Machine-learning estimates, not calculations

| crystal | method | remark | work of separation [J/m²] |
|---|---|---|---|
| Cmc21 WP2(010) on P21/c Ba2TiO4(001) | estimated r²SCAN+rVV10 | this method failed a lab check: work of separation | 0.55 |
| Cu2ZnGeTe4(001)/Ge(100) junction | estimated r²SCAN+rVV10 | - | 1.1 |
| FeCo(110)/CaMg2Sb2(0001) junction | estimated r²SCAN+rVV10 | this method failed a lab check: work of separation | 1.78 |
| TbZn(100)/SrMg(100) junction | estimated r²SCAN+rVV10 | - | 1.74 |
| Fm-3m Co2FeAl(110) on Pnma SrSnO3(001) | estimated r²SCAN+rVV10 | this method failed a lab check: work of separation | 2.24 |
| Pm-3m YAg(111) on Fm-3m NbC(100) | estimated r²SCAN+rVV10 | - | 2.08 |
| Fm-3m LaS(100) on Immm Na2PtO2(010) | estimated r²SCAN+rVV10 | this method failed a lab check: work of separation | 1.01 |
| MnPd(101)/La2O2S(0001) junction | estimated r²SCAN+rVV10 | this method failed a lab check: work of separation | 1.26 |
| Sr(111) on MoB2(10−14) (rhombohedral MoB2 structure) | estimated r²SCAN+rVV10 | this method has passed no lab check, and failed one on pairs that react | 2.22 |
| LuIr2(110)/CuGaS2(110) junction | estimated r²SCAN+rVV10 | this method failed a lab check: work of separation | 2.42 |
| Pbam Y4C5(010) on Fddd TiSi2(001) | estimated r²SCAN+rVV10 | - | 2.54 |
| Ag2ZnSnS4(001)/ScF3(100) junction | estimated r²SCAN+rVV10 | - | 0.3 |
| YZn(111)/Cu3Al(100) junction | estimated r²SCAN+rVV10 | - | 2.7 |
| CoAl(110) on TiO2-ended SrTiO3(001) (cubic perovskite structure) | estimated r²SCAN+rVV10 | this method failed a lab check: a work of adhesion's change between two substrates | 1.48 |
| Au(111)/NiGe(101) junction | estimated r²SCAN+rVV10 | - | 2.33 |
| Fm-3m TaC(100) on Fm-3m Co2FeAl(110) | estimated r²SCAN+rVV10 | - | 2.73 |
| I4/mmm In(110) on R-3m CuCrO2(01-12) | estimated r²SCAN+rVV10 | this method failed a lab check: work of separation | 0.77 |
| I4/mcm CsN3(100) on P-3m1 Nd2O3(0001) | estimated r²SCAN+rVV10 | - | 0.67 |
| BaMg2Sb2(0001)/Rb2O(111) junction | estimated r²SCAN+rVV10 | - | 1.36 |
| InAs(111)A/Sb2TeSe2(0001) junction | estimated r²SCAN+rVV10 | - | 0.25 |
| MgAu(100)/Cd(10-10) junction | estimated r²SCAN+rVV10 | - | 1.69 |
| YB2(11-20)/InP(100) junction | estimated r²SCAN+rVV10 | this method failed a lab check: work of separation | 2.29 |
| Ni3Ge(100)/Ta4N5(001) junction | estimated r²SCAN+rVV10 | - | 3.6 |
| P63/mmc Ru(10-10) on P6/mmm YGa2(10-11) | estimated r²SCAN+rVV10 | - | 3.73 |
| Al(111) coating on ZnF2(100) | estimated r²SCAN+rVV10 | this method has passed no lab check, and failed one on pairs that react | 0.95 |
| Fm-3m Ni(100) on Fm-3m LaBi(100) | estimated r²SCAN+rVV10 | - | 2.35 |
| Hf5Te4(100)/ZnSiAs2(110) junction | estimated r²SCAN+rVV10 | this method failed a lab check: work of separation | 0.9 |
| Cmcm CaAg(001) on P63/mmc ScTe(10-13) | estimated r²SCAN+rVV10 | - | 1.45 |
| Pb(111) coating on Ti-terminated Ti3AlC2(0001) | estimated r²SCAN+rVV10 | this method has passed no lab check, and failed one on pairs that react | 2.69 |
| V(110) on Sr-ended SrZrO3(101) (orthorhombic perovskite structure) | estimated r²SCAN+rVV10 | this method failed a lab check: a work of adhesion's change between two substrates | 1.71 |
| I4/mmm Dy2O2Te(101) on Pnma ThSe2(001) | estimated r²SCAN+rVV10 | - | 0.96 |
| bcc W(100)/RbI(100) junction | estimated r²SCAN+rVV10 | this method failed a lab check: work of separation | 0.75 |